All results below come from a machine-learned surrogate that estimates what the named method would give; none is a calculation or measurement. Some random noise has been added.

ML-predicted HSE06 | the complex formed by the platinum interstitial and the titanium interstitial (Pt(i)–Ti(i)) in zinc(II) oxide | binding energy (positive if they attract) (between neutral defects) | about 1.7 eV
The entry for the lithium–zirconium complex (Liᵢ–Zrᵢ) in ordered Hf₀.₅Zr₀.₅O₂ (Pc, ordered alloy structure) records the ML-predicted HSE06 pairing energy for neutral pair from neutral constituents (energy released on pairing) as -0.13 eV.
Modelling a Cr_i-Nb_i pair in α-tin monoxide with ML-predicted HSE06, one finds that the binding energy (positive if they attract) (between neutral defects) is -0.5 eV.
ML-predicted HSE06 pair binding energy for neutral defects (energy released on pairing) for the platinum–tantalum complex (Pt$_{\mathrm{Ce}}$–Ta$_{\mathrm{i}}$) in fluorite CeO$_2$: about 4.66 eV.
ML-predicted HSE06 | the (Br_O + V_Zr) complex in hafnium zirconium oxide (HfZrO4) (Pc, #7, an ordered alloy) | complex binding energy (neutral defects, isolated defects minus complex) | 7.20 eV
For a Pd–Co defect pair (Pd(Cd)–Co(Cd)) in cadmium(II) telluride, we find the ML-predicted HSE06 binding energy (positive if they attract) (between neutral defects) to be 0.59 eV.
Method: ML-predicted HSE06; property: binding energy (positive if they attract) (between neutral defects); structure: the calcium–manganese complex (Ca_Si–Mn_Si) in beta-Si3N4; value: about 1.74 eV.
If ML-predicted HSE06 is used for a Sc$_{i}$-F$_{i}$ pair in Cu$_2$O (copper oxide) (Pn$\bar{3}$m, cubic), the resulting complex binding energy (positive = bound) for neutral pair from neutral constituents is 3.3 eV.
When the (H_O–In_Ge) defect complex in tetragonal GeO2 is treated with ML-predicted HSE06, the association energy for neutral pair from neutral constituents (energy cost of separating the pair) is 1.11 eV.
With ML-predicted HSE06, the complex binding energy (neutral defects, positive if bound) for a complex of an O vacancy defect and a Bi-for-O substitution in ordered Hf0.5Zr0.5O2 (Pc, an ordered alloy) is about 3.50 eV.
The ML-predicted HSE06 result for the binding energy (positive if they attract) (between neutral defects) of the H_As–N_As complex in zincblende AlAs is 0.1 eV.
In the ML-predicted HSE06 description of the complex formed by bromine substituting for arsenic and chromium substituting for gallium in GaAs, the binding energy (positive if they attract) (between neutral defects) is about 0.06 eV.
For the C_O–Cᵢ pair in cubic indium(III) oxide, the ML-predicted HSE06 pairing energy (positive = bound) for neutral pair from neutral constituents is 3.1 eV.
The ML-predicted HSE06 complex binding energy for neutral defects (isolated defects minus complex) for a nitrogen-on-oxygen substitution neighboring vanadium in an interstitial position in beta-gallium oxide is about 4.0 eV.
[ML-predicted HSE06] The binding energy for neutral defects (energy released on pairing) for a Mn atom occupying an Al lattice site adjacent to the H interstitial (Mn$_{Al}$–H$_{i}$) in theta-Al$_2$O$_3$ is about 1.50 eV.
The ML-predicted HSE06 number for the binding energy (positive if they attract) (between neutral defects) of a vacancy of Y next to Ta on Y's site in cubic Y2O3 (Ia-3) is 5.7 eV.
The Eb (neutral defects, energy cost of separating the pair) for the Ge-S pair (GeAl–SO) in corundum (Al₂O₃), according to ML-predicted HSE06, is about 0.3 eV.
